A fitted model's guesses for materials that may not exist

Calculations on P$_8$CN$_2$ (space group #12) with ML-r²SCAN yield a resistivity times mean free path of 136 ×10⁻¹⁶ Ω m².
With ML-r²SCAN, we obtain for U$_2$Ga$_4$FeSi$_4$Sn (space group #216) a resistivity times mean free path of 28.0 ×10⁻¹⁶ Ω m².
Calculations on Ce$_4$Al$_2$S (space group #12) with ML-r²SCAN yield a resistivity times mean free path of 29.5 ×10⁻¹⁶ Ω m².
Calculations on La$_6$SSb$_3$As$_2$ (space group #12) with ML-r2SCAN+rVV10 yield a resistivity times mean free path of 43.0 ×10⁻¹⁶ Ω m².
With ML-r²SCAN, we obtain for Ti$_2$FeCo$_3$ (space group #164) a resistivity times mean free path of 16.0 ×10⁻¹⁶ Ω m².
Calculations on Fe$_5$PdPt$_4$ (space group #47) with ML-r²SCAN yield a resistivity times mean free path of 10.4 ×10⁻¹⁶ Ω m².
Calculations on Ca2ScIr (space group Pnma) with ML-r²SCAN yield a resistivity times mean free path of 35.4 ×10⁻¹⁶ Ω m².
With ML-r²SCAN, we obtain for Mg$_3$AuSn (space group #51) a resistivity times mean free path of 12.7 ×10⁻¹⁶ Ω m².
With ML-r²SCAN, we obtain for TaAl$_2$ (space group #191) a resistivity times mean free path of 10.6 ×10⁻¹⁶ Ω m².
With ML-r²SCAN, we obtain for La$_4$CoAl (space group #216) a resistivity times mean free path of 39.9 ×10⁻¹⁶ Ω m².
With ML-r²SCAN, we obtain for MgZn$_4$Cd (space group #6) a resistivity times mean free path of 11.5 ×10⁻¹⁶ Ω m².
With ML-r²SCAN, we obtain for Sr2RuIrB2N2 (space group P-4m2) a resistivity times mean free path of 17.4 ×10⁻¹⁶ Ω m².
Calculations on TmRu$_3$B$_2$ (space group #191) with ML-r²SCAN yield a resistivity times mean free path of 10.7 ×10⁻¹⁶ Ω m².
With ML-r²SCAN, we obtain for LaNiRhSbP (space group #129) a resistivity times mean free path of 28.8 ×10⁻¹⁶ Ω m².
With ML-r²SCAN, we obtain for InSi3Sn2 (space group Cmmm) a resistivity times mean free path of 16.1 ×10⁻¹⁶ Ω m².
With ML-r²SCAN, we obtain for Mg$_2$Rh$_3$Pt$_3$ (space group #47) a resistivity times mean free path of 8.3 ×10⁻¹⁶ Ω m².
With ML-r2SCAN+rVV10, we obtain for Ba12Pd5Ga (space group C2/m) a resistivity times mean free path of 51.0 ×10⁻¹⁶ Ω m².
With ML-r²SCAN, we obtain for Ga$_2$NbW$_6$ (space group #12) a resistivity times mean free path of 16.0 ×10⁻¹⁶ Ω m².
Calculations on AlTiNiIn (space group #32) with ML-r²SCAN yield a resistivity times mean free path of 31.4 ×10⁻¹⁶ Ω m².
With ML-r²SCAN, we obtain for La$_2$Pt$_5$SnB$_2$ (space group #127) a resistivity times mean free path of 16.1 ×10⁻¹⁶ Ω m².
Calculations on SrGe$_3$ (space group #166) with ML-r²SCAN yield a resistivity times mean free path of 19.5 ×10⁻¹⁶ Ω m².
Calculations on Hf$_3$Zn$_2$Al (space group #123) with ML-r²SCAN yield a resistivity times mean free path of 14.5 ×10⁻¹⁶ Ω m².
With ML-r²SCAN, we obtain for Ba$_9$Al$_{18}$Ni$_2$Ag$_9$ (space group #63) a resistivity times mean free path of 46.6 ×10⁻¹⁶ Ω m².
With ML-r²SCAN, we obtain for LaZrFeRu$_3$ (space group #55) a resistivity times mean free path of 19.3 ×10⁻¹⁶ Ω m².
With ML-r²SCAN, we obtain for MgPtPO$_6$ (space group #163) a resistivity times mean free path of 40.9 ×10⁻¹⁶ Ω m².
Calculations on Sc$_5$P$_3$ (space group #193) with ML-r²SCAN yield a resistivity times mean free path of 22.0 ×10⁻¹⁶ Ω m².
Calculations on LaTiWGe2 (space group I-4m2) with ML-r²SCAN yield a resistivity times mean free path of 21.5 ×10⁻¹⁶ Ω m².
Calculations on Nb3C2 (space group Immm) with ML-r²SCAN yield a resistivity times mean free path of 13.2 ×10⁻¹⁶ Ω m².
Calculations on LaGaAl$_3$ (space group #107) with ML-r²SCAN yield a resistivity times mean free path of 12.7 ×10⁻¹⁶ Ω m².
Calculations on YGeSi (space group #187) with ML-r²SCAN yield a resistivity times mean free path of 11.1 ×10⁻¹⁶ Ω m².
With ML-r²SCAN, we obtain for Ag$_2$Mn$_2$NbS$_6$ (space group #12) a resistivity times mean free path of 63.8 ×10⁻¹⁶ Ω m².
Calculations on V$_2$Ru$_5$Ge (space group #55) with ML-r²SCAN yield a resistivity times mean free path of 19.2 ×10⁻¹⁶ Ω m².